Hf₆CO (space group P-31c) by ML-r2SCAN meta-GGA -> E_form -0.99 eV atom⁻¹
YScMgAl (space group P1) by ML-r2SCAN meta-GGA -> E_form -0.26 eV atom⁻¹